Estimated by a model fitted to DFT

According to surrogate HSE06, the Be_Zr-Sn_Zr complex in zircon, ZrSiO4 has a binding energy of the pair in charge state +2 of 0.17 eV.
According to ML-estimated HSE06, one Li atom in place of a host Hf atom adjacent to In substituting for Hf in HfZrO4 [Pc] (an ordered alloy) has a complex binding energy for total charge -1 of 0.59 eV.
According to estimated HSE06, a nearest-neighbor pair of a H_i interstitial and magnesium on the silicon site in zircon-type HfSiO4 (remark: shallow levels aren't counted) has a position of the 0/-1 level above the VBM of 1.23 eV.
At the estimated HSE06 level, a vacancy left by a missing N atom and a single Cl atom replacing N side by side in wurtzite GaN shows a binding energy (positive if they attract) (Cl_N(0) + v_N(+1) → Cl_N–v_N(+1)) of 1.31 eV.
According to ML-HSE06, a complex of one F atom in an interstitial position and an interstitial C atom at nearest-neighbour separation in 2H-WSe2 [P63/mmc] has a binding energy associated with C_i(+1) + F_i(-1) → C_i–F_i(0) of 0.86 eV.
At the estimated HSE06 level, a complex of aluminum replacing a carbon atom and hydrogen replacing a carbon atom in 4H-SiC (remark: shallow levels aren't counted) shows a -1/-2 thermodynamic level below the CBM of 0.88 eV.
According to surrogate HSE06, a H atom at an interstitial site beside Te at an O site in monoclinic HfO2 (remark: shallow levels aren't counted) has a transition level for +3/+1 relative to the VBM of 1.81 eV.
According to ML-HSE06, Ca on Zr's site next to interstitial Cr in monoclinic ZrO2 has an energy released by the reaction Ca_Zr(0) + Cr_i(+3) → Ca_Zr–Cr_i(+3) of 0.47 eV.